Machine-learning estimates for materials that may not exist.

Sr2MgSbS5 (space group P21/c) by ML-DFT-r2SCAN (remark: without LO-TO splitting) → top optical phonon 369 cm⁻¹